Surrogate-model predictions

ML-estimated r2SCAN run on 4H-SiC, Fe on the Si site paired with a Si vacancy [+3] finished: migration barrier = 4.93 eV
ML-predicted HSE06 run on Sc2O3 in Ia-3, Cd migration by the interstitial mechanism, bixbyite, charge +2 finished: migration barrier = 1.34 eV
ML-estimated HSE06 run on low quartz (SiO2), Sr-on-Si substitution with interstitial Cu as its nearest neighbour (remark: shallow levels aren't counted) finished: -1/-3 level relative to the VBM = 7.44 eV
surrogate HSE06 run on alpha-Al2O3 in R-3c, one Zr atom in place of a host Al atom and interstitial C on neighbouring sites finished: complex binding energy, Zr_Al(+1) + C_i(0) → Zr_Al–C_i(+1) = 0.93 eV